Estimated by a model fitted to DFT

m-zirconium dioxide, nearest-neighbor Ba_Zr–Y_Zr pair | estimated HSE (remark: shallow levels aren't counted) | ε(+/0) − E_v 0.48 eV
monoclinic hafnia, nearest-neighbor V_Hf–Co_i pair | surrogate HSE (remark: shallow levels aren't counted) | ε(+/0) − E_v 1.67 eV
4H-silicon carbide, nearest-neighbor Mg_Si–Si_C pair | ML-HSE (remark: shallow levels aren't counted) | ε(3+/2+) − E_v 0.17 eV
rutile TiO2 (P42/mnm), Hf on Ti's site next to interstitial Cl | surrogate HSE (remark: shallow levels aren't counted) | ε(0/−) − E_v 2.8 eV
C (Fd-3m), vacancy of C next to interstitial Cu | ML-HSE (remark: shallow levels aren't counted) | ε(+/0) − E_v 0.71 eV
cubic BAs (F-43m), F on As's site next to interstitial Na | ML-estimated HSE (remark: shallow levels aren't counted) | ε(2+/+) − E_v 0.14 eV
2H-WS2 (P63/mmc), Ga on W's site next to Se on S's site | estimated HSE (remark: shallow levels aren't counted) | ε(−/2−) − E_v 0.58 eV
cubic Sc2O3 (Ia-3), Ga on Sc's site next to Zr on Sc's site | surrogate HSE (remark: shallow levels aren't counted) | ε(−/3−) − E_v 5.57 eV
IGZO (#10), defect pair of a Hf-for-In substitution and vanadium in an interstitial position, ordered alloy | ML-estimated HSE (remark: shallow levels aren't counted) | ε(3+/2+) − E_v 2.11 eV
α-Al2O3 (R-3c), Li on Al's site next to a vacancy of Al | ML-estimated HSE (remark: shallow levels aren't counted) | ε(2+/+) − E_v 0.47 eV
α-calcium fluoride, nearest-neighbor Nb_Ca–Te_F pair | ML-HSE (remark: shallow levels aren't counted) | ε(3+/2+) − E_v 2.44 eV
α-quartz SiO2 (P3221), C on Si's site next to Y on Si's site | estimated HSE (remark: shallow levels aren't counted) | ε(2+/+) − E_v 0.07 eV
zinc oxide, nearest-neighbor C_i–Ni_i pair | ML-HSE (remark: shallow levels aren't counted) | ε(3+/2+) − E_v 0.18 eV
bixbyite indium(III) oxide, nearest-neighbor Cu_In–O_i pair | ML-predicted HSE (remark: shallow levels aren't counted) | ε(2+/+) − E_v 0.5 eV
h-boron nitride (#194), nearest-neighbor P_N–Mn_i pair | ML-HSE (remark: shallow levels aren't counted) | ε(2+/+) − E_v 1.92 eV
gallium antimonide, nearest-neighbor F_Sb–Te_Sb pair | ML-estimated HSE (remark: shallow levels aren't counted) | ε(+/−) − E_v 0.47 eV